Machine-learning estimates, not calculations

surrogate r²SCAN+rVV10 predicts that a film of V₃Sb (100) on titanium digermanide (111) has a work of separation of 3.34 J/m².

surrogate r²SCAN+rVV10 gives a film of tungsten disilicide (110) on copper(I) bromide (111)A (remark: this method failed a lab check: work of separation) a work of separation of 1.43 J/m².

surrogate r²SCAN+rVV10 predicts that a film of strontium molybdate (001) on bismuth oxychloride (001) has a work of separation of 0.56 J/m².

surrogate r²SCAN+rVV10 predicts that a film of palladium (111) on barium sulfide (100) (remark: this method failed a lab check: work of separation) has a work of separation of 1.39 J/m².

surrogate r²SCAN+rVV10 gives a film of thorium (100) on α-W (110) a work of separation of 3.57 J/m².

surrogate r²SCAN+rVV10 predicts that hafnium nitride (001) (rock salt type) covered by beryllium (0001) (remark: this method has passed no lab check, and failed one on pairs that react) has a work of separation of 2.63 J/m².

surrogate r²SCAN+rVV10 predicts that a film of Nb₅N₆ (101̄0) on TmAu (110) has a work of separation of 3.33 J/m².

surrogate r²SCAN+rVV10 predicts that a film of ThGe (100) on barium bismuthate (111) (remark: this method failed a lab check: work of separation) has a work of separation of 2.85 J/m².

surrogate r²SCAN+rVV10 gives a film of CuAu (110) on zinc selenide (111)A (remark: this method failed a lab check: work of separation) a work of separation of 1.2 J/m².

surrogate r²SCAN+rVV10 predicts that P4/mmm MnAl(001) on Amm2 BaTiO3(100) (remark: this method failed a lab check: work of separation) has a work of separation of 2.68 J/m².

surrogate r²SCAN+rVV10 predicts that B-terminated rhenium diboride (0001) (rhenium diboride type) covered by silver (001) (remark: this method has passed no lab check, and failed one on pairs that react) has a work of separation of 1.79 J/m².

surrogate r²SCAN+rVV10 predicts that a film of titanium digermanide (010) on titanium(III) oxide (0001) has a work of separation of 1.97 J/m².

surrogate r²SCAN+rVV10 predicts that a film of PtSn₂ (111) on VFeSb (110) (remark: this method failed a lab check: work of separation) has a work of separation of 1.91 J/m².

surrogate r²SCAN+rVV10 predicts that silica (111) (α-cristobalite structure) covered by cobalt aluminide (110) (remark: this method failed a lab check: a work of adhesion's change between two substrates) has a work of separation of 1 J/m².

surrogate r²SCAN+rVV10 gives Fm-3m ZrN(100) on Cmcm TiSi2(010) a work of separation of 2.43 J/m².

surrogate r²SCAN+rVV10 predicts that Fm-3m Cu(111) on I-43d Th3P4(110) (remark: this method failed a lab check: work of separation) has a work of separation of 2.12 J/m².

surrogate r²SCAN+rVV10 predicts that a film of NdCd (110) on Ti₂GaN (101̄0) has a work of separation of 1.63 J/m².

surrogate r²SCAN+rVV10 predicts that I4/mmm MoSi2(101) on Pm-3m TiTc(100) has a work of separation of 5.19 J/m².

surrogate r²SCAN+rVV10 predicts that a film of hexagonal cadmium selenide (101̄0) on yttrium oxyorthogermanate (101̄) has a work of separation of 0.68 J/m².

surrogate r²SCAN+rVV10 predicts that a film of TaMoN (001) on Ta₂Ni (211) has a work of separation of 3.03 J/m².

surrogate r²SCAN+rVV10 predicts that Pm-3m TmMg(100) on F-43m GaP(110) (remark: this method failed a lab check: work of separation) has a work of separation of 2.57 J/m².

surrogate r²SCAN+rVV10 gives P4/mmm PdHg(111) on R-3m Bi4Te3(10-14) (remark: this method failed a lab check: work of separation) a work of separation of 1.6 J/m².

surrogate r²SCAN+rVV10 predicts that P6/mmm HfB2(0001) on P63mc ZnO(11-20) (remark: this method failed a lab check: work of separation) has a work of separation of 3.59 J/m².

surrogate r²SCAN+rVV10 gives a film of dihafnium silicide (101) on nickel bromide (0001) (remark: this method failed a lab check: work of separation) a work of separation of 0.59 J/m².

surrogate r²SCAN+rVV10 predicts that Pa-3 CuS2(100) on I4/mmm NbGa3(001) has a work of separation of 2.22 J/m².

surrogate r²SCAN+rVV10 predicts that a film of niobium monoboride (010) on niobium arsenide (001) has a work of separation of 4.31 J/m².

surrogate r²SCAN+rVV10 gives a film of NiMnSb (110) on hafnium dihydride (101) a work of separation of 2.12 J/m².

surrogate r²SCAN+rVV10 predicts that Fdd2 Y3Ge5(001) on Cmcm V2B3(010) has a work of separation of 4.4 J/m².

surrogate r²SCAN+rVV10 predicts that a film of silicon carbide (110) [F4̄3m] on Mg₂NF (001) has a work of separation of 2.17 J/m².

surrogate r²SCAN+rVV10 predicts that R-3m NaLuS2(10-14) on Cmc21 Rb2Se3(010) has a work of separation of 0.55 J/m².

surrogate r²SCAN+rVV10 predicts that Zr-terminated calcium zirconate (010) (orthorhombic perovskite type) covered by cerium (001) (remark: this method failed a lab check: a work of adhesion's change between two substrates) has a work of separation of 1.73 J/m².

surrogate r²SCAN+rVV10 predicts that a film of lithium (110) on CoSn (0001) has a work of separation of 2.02 J/m².